Surrogate-model predictions

[ML-predicted HSE06] 4H-SiC, vacancy-assisted diffusion of substitutional Ba on C sites, q = -2: migration barrier = 4.44 eV
[surrogate r2SCAN] zinc blende AlAs, vacancy-assisted diffusion of substitutional N on As sites, q = +1: migration barrier = 2.68 eV
[ML-estimated r2SCAN] rutile GeO2, Cr_i migration, q = +3: migration barrier = 1.73 eV
[ML-predicted r2SCAN] θ-Al2O3, Se_i migration, q = +2: migration barrier = 0.68 eV
[estimated r2SCAN] ZnSe (F-43m), S migration by the interstitial mechanism, zinc-blende, charge -2: migration barrier = 1.1 eV
[ML-estimated HSE06] hexagonal La2O3, Ta_i migration, q = +5: migration barrier = 1.88 eV
[ML-HSE06] diamond-cubic C, vacancy-assisted diffusion of substitutional Se on C sites, q = -1: migration barrier = 8.76 eV
[surrogate HSE06] rock salt MgO, vacancy-assisted diffusion of substitutional Br on O sites, q = +1: migration barrier = 4.59 eV
[estimated r2SCAN] bixbyite Y2O3, Sc_i migration, q = +1: migration barrier = 1.66 eV